Q: What does ML-r2SCAN meta-GGA give for Ti5Zr5Si6 (space group C2/m)?
A: The SOC-corrected cohesive energy is 5.8 eV atom⁻¹.

Task: estimate the ML-r2SCAN+rVV10 result for Al$_2$SSe$_2$ (space group P$\bar{1}$).
Answer: SOC-corrected cohesive energy 4.2 eV atom⁻¹

Task: estimate the ML-r2SCAN meta-GGA result for Sc$_2$ZnPd (space group P4/mmm).
Answer: SOC-corrected cohesive energy 4.1 eV atom⁻¹

Task: estimate the ML-r2SCAN meta-GGA result for CuRh2Ir3 (space group P6/mmm).
Answer: SOC-corrected cohesive energy 5.5 eV atom⁻¹